# Values estimated by a neural network for possibly hypothetical materials (not first-principles results)

With ML-r²SCAN+rVV10, we obtain for 1L-SnS contacted by Al (110) a work of separation without relaxation of 0.94 J m-2.